# A fitted model's guesses for real and hypothetical materials (not calculations)

When interstitial O in Zn3SiO5 (space group P4/nmm) is calculated with ML-hybrid DFT (HSE06) (remark: further charges may be stable), the (+1/0) level relative to the valence band maximum is 1.1 eV.
When a neutral tin vacancy in ZnSnO$_{3}$ (space group R$\bar{3}$, rhombohedral) (under tin-rich conditions) is calculated with ML-DFT (r2SCAN), the formation energy is 10.0 eV.
When amorphous Si$_{0.65}$Sr$_{0.19}$Ta$_{0.16}$O$_{1.89}$ is calculated with an ML model of a learned potential, the specific mass is 3.6 g/cc.
We ran ML-DFT (r2SCAN) on the (310) face of ReN$_{2}$ (space group P2$_{1}$/c, monoclinic) and found that its electron work function is 5.1 eV.
We ran ML-hybrid DFT (HSE06) on Ba5Na2In2SiAs8 (space group P23) and found that its electronic dielectric constant is 9.
We ran ML-DFT (r2SCAN) on the (001) face of BiOsMoO$_{7}$ (space group P2$_{1}$, monoclinic) and found that its IP is 6.9 eV.
We ran ML-r2SCAN+D3 on amorphous Te$_{0.58}$Se$_{0.14}$As$_{0.11}$Si$_{0.1}$Sb$_{0.07}$ (remark: a learned potential made the glass) and found that its per-atom formation energy is 0.0 eV atom⁻¹.
We ran an ML model of a dielectric-dependent hybrid with spin–orbit coupling on a SrSnO$_{3}$/Ca$_{0.5}$Pb$_{0.5}$Sn$_{0.75}$Ge$_{0.25}$O$_{3}$ heterostructure, pseudomorphic on Sr$_{0.5}$Ca$_{0.5}$HfO$_{3}$(001) (remark: this method failed a lab check) and found that its ΔE$_{c}$ (second layer relative to the first layer) is -0.1 eV.
We ran ML-DFT (r2SCAN) on a NiSi$_{2}$ contact to O-terminated diamond (111) and found that its γ$_{int}$ is -5.1 J m-2.
We ran ML-DFT (r2SCAN) on Re$_{3}$Ta deposited on a-SiO$_{2}$ (remark: a learned potential made the glass) and found that its unrelaxed work of separation is 2.0 J m-2.
We ran ML-DFT (r2SCAN) on the (100) face of W$_{24}$N$_{47}$Cl (space group C2, monoclinic) and found that its surface energy γ is 1.4 J m-2.
We ran ML-r2SCAN+rVV10 on the (0001) face of Ca$_{2}$PTe$_{2}$ (space group R$\bar{3}$m, rhombohedral) and found that its surface energy γ is 0.1 J m-2.